Crystal & Space group & Method & Free-carrier plasma frequency [eV] \\
\hline
orthorhombic Pd$_{5}$NbSe$_{6}$ & Pmm2 & ML-r2SCAN+rVV10 & 2.22 \\